Estimates for ideal, clean interfaces

{"compound": "film of cubic Co₂MnSi(110) on cubic Au(110)", "method": "ML-predicted r2SCAN+rVV10", "work of separation [J m-2]": 3.03}
{"compound": "Sr(001) on N-ended MoN(11−20) (δ-MoN structure)", "method": "ML-predicted r2SCAN+rVV10", "remark": "this method has passed no lab check, and failed one on pairs that react", "work of separation [J m-2]": 2.12}
{"compound": "film of tetragonal Zr₃Te(110) on hexagonal Hf₅Ge₃(101̄0)", "method": "ML-predicted r2SCAN+rVV10", "work of separation [J m-2]": 3.76}
{"compound": "film of tetragonal In(001) on orthorhombic Ca₂Si(001)", "method": "ML-predicted r2SCAN+rVV10", "remark": "this method failed a lab check: work of separation", "work of separation [J m-2]": 1.29}
{"compound": "film of orthorhombic CaTi₂O₄(001) on tetragonal OsAl₂(001)", "method": "ML-predicted r2SCAN+rVV10", "remark": "this method failed a lab check: work of separation", "work of separation [J m-2]": 2.1}
{"compound": "film of cubic V₃Si(100) on orthorhombic IrSi(101)", "method": "ML-predicted r2SCAN+rVV10", "work of separation [J m-2]": 4.5}
{"compound": "film of tetragonal Ca₄Bi₂O(001) on cubic CrN(100)", "method": "ML-predicted r2SCAN+rVV10", "work of separation [J m-2]": 1.09}
{"compound": "film of cubic VTc(110) on cubic HfMo₂(110)", "method": "ML-predicted r2SCAN+rVV10", "work of separation [J m-2]": 5.3}
{"compound": "NiAl(110) bonded to SrMoO₃(110)", "method": "ML-predicted r2SCAN+rVV10", "remark": "this method has passed no lab check, and failed one on pairs that react", "work of separation [J m-2]": 1.49}
{"compound": "film of cubic ZrC(100) on tetragonal Ti₅Te₄(100)", "method": "ML-predicted r2SCAN+rVV10", "work of separation [J m-2]": 0.63}
{"compound": "film of rhombohedral PtTe(0001) on cubic VN(100)", "method": "ML-predicted r2SCAN+rVV10", "work of separation [J m-2]": 0.92}
{"compound": "film of hexagonal ZrB₂(101̄1) on tetragonal FePt(001)", "method": "ML-predicted r2SCAN+rVV10", "work of separation [J m-2]": 4.18}
{"compound": "film of rhombohedral Mo₃Te₄(101̄1) on cubic Ra(110)", "method": "ML-predicted r2SCAN+rVV10", "work of separation [J m-2]": 1.39}
{"compound": "Pbcn FeAl3Si2(100) on I41/amd ZrSiO4(110)", "method": "ML-predicted r2SCAN+rVV10", "remark": "this method failed a lab check: work of separation", "work of separation [J m-2]": 1.25}
{"compound": "Fm-3m CaF2(111) on R-3 MnTiO3(01-12)", "method": "ML-predicted r2SCAN+rVV10", "work of separation [J m-2]": 0.9}
{"compound": "film of trigonal Co₂AlSi₂(112̄0) on cubic HfMo₂(110)", "method": "ML-predicted r2SCAN+rVV10", "work of separation [J m-2]": 4.18}
{"compound": "P-6m2 MoP(10-11) on F-43m GaSb(110)", "method": "ML-predicted r2SCAN+rVV10", "remark": "this method failed a lab check: work of separation", "work of separation [J m-2]": 1.92}
{"compound": "film of rhombohedral Y₂C(101̄4) on orthorhombic Ru₅Si₃(100)", "method": "ML-predicted r2SCAN+rVV10", "work of separation [J m-2]": 3.63}
{"compound": "film of rhombohedral MgAl₂Se₄(0001) on monoclinic Zn₂V₂O₇(110)", "method": "ML-predicted r2SCAN+rVV10", "work of separation [J m-2]": 0.27}
{"compound": "film of rhombohedral LaCuO₃(101̄4) on orthorhombic CdP₂(100)", "method": "ML-predicted r2SCAN+rVV10", "remark": "this method failed a lab check: work of separation", "work of separation [J m-2]": 1.65}
{"compound": "Cmcm LaRh(111) on Fm-3m Ag(110)", "method": "ML-predicted r2SCAN+rVV10", "work of separation [J m-2]": 1.95}
{"compound": "film of cubic ScSe(100) on tetragonal Cu₂ZnSnS₄(001)", "method": "ML-predicted r2SCAN+rVV10", "remark": "this method failed a lab check: work of separation", "work of separation [J m-2]": 1.56}
{"compound": "Cc Ga2Se3(010) on R-3m NaTmS2(10-14)", "method": "ML-predicted r2SCAN+rVV10", "work of separation [J m-2]": 0.62}
{"compound": "Fm-3m VH2(111) on I4/mcm Hf2Si(101)", "method": "ML-predicted r2SCAN+rVV10", "work of separation [J m-2]": 2.79}